ML estimates (not calculations)

Q: What does ML-HSE06 give for indium replacing gallium in AgGaTe3Zn (space group No. 8) (remark: further charges may be stable)?
A: The transition level above valence band (+1/0) is 0.01 eV.

Q: What does ML-r2SCAN+rVV10 with HSE06 band edges give for fluorine replacing bismuth in Bi2Mg2Sr (space group No. 164) (remark: further charges may be stable)?
A: The transition level above valence band (+1/0) is 0.57 eV.

Q: What does ML-r2SCAN with HSE06 band edges give for vanadium replacing titanium in O5S2Sm2Ti2 (space group No. 139) (remark: further charges may be stable; 4f levels left out)?
A: The transition level above valence band (+1/0) is 0.56 eV.

Task: estimate the ML-r2SCAN with HSE06 band edges result for iridium replacing gallium in Ca5Ga6O14 (space group No. 36) (remark: further charges may be stable).
Answer: transition level above valence band (+1/0) 2.60 eV

Q: What does ML-DD-RSH-CAM give for interstitial Te in CdBe3Te4 (space group P-43m) (remark: further charges may be stable)?
A: The transition level above valence band (+1/0) is 0.50 eV.

Task: estimate the ML-r2SCAN+rVV10 with HSE06 band edges result for yttrium replacing magnesium in As2MgSr2 (space group No. 36) (remark: further charges may be stable).
Answer: transition level above valence band (+1/0) 1.76 eV

Q: What does ML-r2SCAN with HSE06 band edges give for fluorine replacing oxygen in silicon oxide phosphate (space group No. 148) (remark: further charges may be stable)?
A: The transition level above valence band (+1/0) is 4.92 eV.

Q: What does ML-DD-RSH-CAM give for arsenic on the indium site in Al3As4In (space group No. 215) (remark: further charges may be stable)?
A: The transition level above valence band (+1/0) is 1.24 eV.

Task: estimate the ML-r2SCAN+rVV10 with HSE06 band edges result for a sulfur self-interstitial in BePb26S27 (space group No. 160) (remark: further charges may be stable).
Answer: transition level above valence band (+1/0) 0.16 eV

Task: estimate the ML-r2SCAN with HSE06 band edges result for silicon on the beryllium site in As4BeSi2Sr (space group No. 82) (remark: further charges may be stable).
Answer: transition level above valence band (+1/0) 0.88 eV

Q: What does ML-r2SCAN+rVV10 with HSE06 band edges give for S on P's site in Ba2In5P5 (space group Pnma) (remark: further charges may be stable)?
A: The transition level above valence band (+1/0) is 0.82 eV.

Task: estimate the ML-HSE06 result for aluminum replacing magnesium in Mg6S5Se (space group No. 12) (remark: further charges may be stable).
Answer: transition level above valence band (+1/0) 3.33 eV

Task: estimate the ML-DD-RSH-CAM result for zirconium replacing indium in Bi3InSe8Sn2 (space group No. 12) (remark: further charges may be stable).
Answer: transition level above valence band (+1/0) 0.63 eV

Q: What does ML-HSE06 give for silicon replacing hafnium in Ca6HfO8 (space group No. 225) (remark: further charges may be stable)?
A: The transition level above valence band (+1/0) is 1.00 eV.

Q: What does ML-HSE06 give for magnesium replacing sodium in sodium selenide (space group No. 225) (remark: further charges may be stable)?
A: The transition level above valence band (+1/0) is 2.97 eV.

Q: What does ML-HSE06 give for tellurium replacing antimony in KSb (space group No. 14) (remark: further charges may be stable)?
A: The transition level above valence band (+1/0) is 0.66 eV.

Q: What does ML-HSE06 give for chlorine replacing sulfur in Ru3S5Se (space group No. 19) (remark: further charges may be stable)?
A: The transition level above valence band (+1/0) is 1.21 eV.

Task: estimate the ML-HSE06 result for C on O's site in BaZn(BO3)F (space group P-6) (remark: further charges may be stable).
Answer: transition level above valence band (+1/0) 2.47 eV

Task: estimate the ML-HSE06 result for hydrogen in an interstitial position in PZT 50/50 (space group No. 160) (remark: further charges may be stable).
Answer: transition level above valence band (+1/0) 3.25 eV

Task: estimate the ML-r2SCAN+rVV10 with HSE06 band edges result for aluminum on the sodium site in AlLiNa2P2 (space group No. 72) (remark: further charges may be stable).
Answer: transition level above valence band (+1/0) 1.51 eV

Task: estimate the ML-r2SCAN with HSE06 band edges result for a dysprosium self-interstitial in Ag3Dy3Nd4O28Ti8 (space group No. 1) (remark: further charges may be stable; 4f levels left out).
Answer: transition level above valence band (+1/0) 2.97 eV

Q: What does ML-r2SCAN with HSE06 band edges give for a bromine vacancy defect in BrMoNdO4 (space group No. 2) (remark: further charges may be stable; 4f levels left out)?
A: The transition level above valence band (+1/0) is 2.07 eV.

Task: estimate the ML-HSE06 result for Ca on Ag's site in CsAgO (space group I4/mmm) (remark: further charges may be stable).
Answer: transition level above valence band (+1/0) 2.36 eV

Task: estimate the ML-HSE06 result for a selenium self-interstitial in Be2CaSe3 (space group No. 43) (remark: further charges may be stable).
Answer: transition level above valence band (+1/0) 0.49 eV

Task: estimate the ML-r2SCAN with HSE06 band edges result for selenium replacing arsenic in As8Sr (space group No. 2) (remark: further charges may be stable).
Answer: transition level above valence band (+1/0) 0.59 eV

Task: estimate the ML-r2SCAN with HSE06 band edges result for a selenium self-interstitial in AlNb4O5Se9V (space group No. 143) (remark: further charges may be stable).
Answer: transition level above valence band (+1/0) 0.58 eV

Task: estimate the ML-r2SCAN with HSE06 band edges result for fluorine replacing oxygen in monoclinic perovskite bismuth scandate (remark: further charges may be stable).
Answer: transition level above valence band (+1/0) 3.46 eV

Task: estimate the ML-HSE06 result for samarium replacing cadmium in Cd4SSe3 (space group No. 31) (remark: further charges may be stable; 4f levels left out).
Answer: transition level above valence band (+1/0) 1.72 eV

Q: What does ML-r2SCAN with HSE06 band edges give for Cl on O's site in Mg2ZnO3 (space group Cmc21) (remark: further charges may be stable)?
A: The transition level above valence band (+1/0) is 4.19 eV.

Task: estimate the ML-r2SCAN with HSE06 band edges result for chromium replacing copper in copper indium oxide (space group No. 194) (remark: further charges may be stable).
Answer: transition level above valence band (+1/0) 1.15 eV

Task: estimate the ML-HSE06 result for O vacancy in AlO(NO3) (space group P61) (remark: further charges may be stable).
Answer: transition level above valence band (+1/0) 1.11 eV

Task: estimate the ML-HSE06 result for V on Rh's site in RhVO4 (space group I-4) (remark: further charges may be stable).
Answer: transition level above valence band (+1/0) 1.20 eV